Predictions of a model fitted to DFT for materials that may not exist (not calculations).

Within ML-DFT (r2SCAN), Sr₃Sn₂O₇ (No. 139) is found to have a Debye temperature of the mean phonon frequency of 563 K. Within ML-DFT (r2SCAN), YAuZn (No. 62) is found to have a Debye temperature of the mean phonon frequency of 219 K. Within ML-r2SCAN+U, ZnMnCo₄O₈ (No. 216) is found to have a Debye temperature of the mean phonon frequency of 779 K. Ti2RhSi2 (C2/m) was studied in ML-DFT (r2SCAN), where its Debye temperature of the mean phonon frequency equals 489 K. Within ML-DFT (r2SCAN), GaNbO₄ (No. 13) is found to have a Debye temperature of the mean phonon frequency of 748 K. Mg₂Be₇Ge₂Te₁₁ (No. 9) was studied in ML-r2SCAN+rVV10, where its Debye temperature of the mean phonon frequency equals 424 K. Within ML-DFT (r2SCAN), SrB₄S₇ (No. 31) is found to have a Debye temperature of the mean phonon frequency of 732 K.